Neural-network predictions for possibly hypothetical materials (not first-principles results).

ML-r2SCAN+rVV10 run on 1L-PbI2 in contact with HfSiS finished: Wad (unrelaxed) = 0.23 J m-2
ML-r²SCAN run on ordered Ba1.5Sr0.5Si (space group P-62m, hexagonal) finished: incompressibility = 25.8 GPa
ML-DD-RSH-CAM run on NH4LiZnBr4 (space group Pna21, orthorhombic), substitutional Mn on the Li site (Mn_Li) (remark: further charges may be stable) finished: ε(-/0) − Ev = 6.36 eV
ML-PBEsol run on Sn3PtO5 (space group P2/m, monoclinic) finished: G = 51 GPa
ML-HSE06 run on AlYCO (space group P63mc, hexagonal), (20-23) slab, from the bulk band edges finished: E_vac − E_VBM = 4.01 eV
ML-HSE06 run on ZrK2O3 (space group Pa-3, cubic) finished: static k value = 9.0
ML-r²SCAN run on Cd3Mo on top of a-ZrO2 (remark: a learned potential made the glass) finished: W_sep (unrelaxed) = 0.68 J m-2
ML-r²SCAN run on Y4NiRh2Zn (space group R-3m) finished: plasma energy ħω_p = 4.69 eV